Machine-learning estimates, not calculations

Task: estimate the ML-HSE06 result for a nearest-neighbor pair of a Si_N substitution and a Re_Ga substitution in wurtzite GaN.
Answer: binding energy of the pair in charge state +3 0.8 eV

Task: estimate the ML-HSE06 result for Nb at a site normally held by Al and the N-on-O substitution on neighbouring sites in alpha-Al2O3 (remark: shallow levels aren't counted).
Answer: +3/+2 thermodynamic level (from VBM) 0.6 eV